| formula | space group | system | functional | remark | result |
|---|---|---|---|---|---|
| Ga₄GeO₈ | P2₁, monoclinic | - | ML-r2SCAN meta-GGA | - | elastic shear modulus 71 GPa |
| Cd₂SeTe(001) with a HfRh₃ overlayer | - | - | ML-r2SCAN meta-GGA | - | specific interfacial energy 0.60 J m⁻² |
| Gd₅O₁₂Si₂ | P1, triclinic | - | ML-r²SCAN+U | without LO-TO splitting | top zone-centre optical mode 910 1/cm |
| B₄BaSe₇ | Pmn2₁, orthorhombic | - | ML-r2SCAN meta-GGA | - | effective mass of electrons 0.61 m0 |
| interface of In₀.₄₃₇₅Ga₀.₅₆₂₅As₀.₉₃₇₅P₀.₀₆₂₅ with indium arsenide grown on InP(001) | - | - | ML-HSE06 + spin-orbit coupling | this method failed a lab check | conduction band step from In₀.₄₃₇₅Ga₀.₅₆₂₅As₀.₉₃₇₅P₀.₀₆₂₅ to InAs -0.22 eV |
| AlGaN₂(10-10) with a Zr₂Pd overlayer | - | - | ML-r2SCAN meta-GGA | - | specific interfacial energy -0.58 J m⁻² |
| Au₁₃V₂ | P-1, triclinic | neutral vacant vanadium site, in the vanadium-rich limit | ML-r2SCAN meta-GGA | - | E_f 1.08 eV |
| InRh₂V | P4/mmm, tetragonal | - | ML-r2SCAN meta-GGA | - | electron-phonon resistivity at 300 K 25.8 μΩ-cm |
| Ba₁₆Hf₃O₄₈PbTi₁₂ | I4mm, tetragonal | - | ML-HSEsol | - | estimated bandgap 3.24 eV |
| AuNa₇O₁₂Si₄ | P1, triclinic | - | ML-r2SCAN meta-GGA | - | effective mass of electrons 0.66 m0 |
| AlKO₈TeW | P2, monoclinic | - | ML-r2SCAN meta-GGA | - | K_0 77 GPa |
| amorphous Ga15S19Se66 | - | - | ML-r²SCAN+rVV10 | a learned potential made the glass | modulus of elasticity in tension 16.0 GPa |
| amorphous Sb₃₅Te₂₇Ge₂₀Se₁₈ | - | - | ML-r²SCAN+rVV10 | a learned potential made the glass | modulus of elasticity in tension 25.1 GPa |
| film of cubic SrTl(100) on cubic lead selenide (100) | - | - | ML-r²SCAN+rVV10 | this method failed a lab check | ideal work of separation (W_sep) 1.08 J m⁻² |
| interface of Al₀.₃₁₂₅Ga₀.₆₈₇₅P₀.₇₅Sb₀.₂₅ with gallium arsenide grown on AlP₀.₈₇₅Sb₀.₁₂₅(110) | - | - | ML-HSE06 + spin-orbit coupling | this method failed a lab check | valence band step from GaAs to Al₀.₃₁₂₅Ga₀.₆₈₇₅P₀.₇₅Sb₀.₂₅ -0.13 eV |
| Si/GaAs0.3125P0.6875 on Sn(110) | - | - | ML-HSE06 + spin-orbit coupling | this method failed a lab check | conduction band step from Si to GaAs₀.₃₁₂₅P₀.₆₈₇₅ 0.33 eV |
| aluminum metaphosphate | Cc, monoclinic | vacant O site | ML-r²SCAN with HSE06 band edges | further charges may be stable | donor level (+1/0) above E_v 2.22 eV |
| R-3m PtCoO2(0001) on I41md TaAs(001) | - | - | ML-r²SCAN+rVV10 | this method failed a lab check | ideal work of separation (W_sep) 6.79 J m⁻² |
| amorphous Se₆₁P₃₄Te₅ | - | - | ML-r2SCAN meta-GGA | a learned potential made the glass | static relative permittivity 11.2 |
| Eu₄H₉ | I4/mmm, tetragonal | - | ML-r2SCAN meta-GGA | - | K_0 47.3 GPa |
| Ba₃C₆Cu₂ | I4/mmm, tetragonal | - | ML-r2SCAN meta-GGA | - | elastic shear modulus 27.7 GPa |
| Ga₂MgO₆Si | P-1, triclinic | - | ML-r2SCAN meta-GGA | - | ΔE_f -2.54 eV per atom |
| La₆O₁₇Y₆ | P312, trigonal | - | ML-r2SCAN meta-GGA | - | ΔE_f -3.66 eV per atom |
| CuFeN₂Sr₂ | P3, trigonal | - | ML-r2SCAN meta-GGA | - | static dielectric constant ε_0 17.3 |
| LiPtSi | P4₂/mmc, tetragonal | - | ML-r2SCAN meta-GGA | - | estimated bandgap 0.00 eV |
| zircon-type calcium chromate (101)/wolframite nickel tungstate (010) heterostructure | - | - | ML-r²SCAN+rVV10 with HSE06 band edges | - | valence band step from NiWO₄ to CaCrO₄ -0.71 eV |
| Ge₂In₈La₁₅Y₅Zn₆ | R3m, rhombohedral | - | ML-r2SCAN meta-GGA | - | estimated bandgap 0.00 eV |
| AcAgS₂ | P4₁2₁2, tetragonal | - | ML-r²SCAN+rVV10 | - | K_0 60 GPa |
| InMoO₄ | P-3m1, trigonal | - | ML-r²SCAN+U | - | elastic shear modulus 14.8 GPa |
| C14H19BO4 | P21 | - | ML-r2SCAN meta-GGA | without LO-TO splitting | top zone-centre optical mode 3251 1/cm |
| amorphous Al67Co33 oxynitride with 35% N | - | - | ML-r²SCAN+rVV10 | a learned potential made the glass | mass density 3.79 g/cc |
| Sr2CaTe3 | Immm | - | ML-r²SCAN+rVV10 | without LO-TO splitting | top zone-centre optical mode 164 1/cm |